Bi₂Cu₂O₅(201) surface (C2/m) by ML-r2SCAN -> surface energy 0.47 J/m2
KReCl6 (R-3) by ML-r2SCAN+rVV10 -> plasma frequency 1.01 eV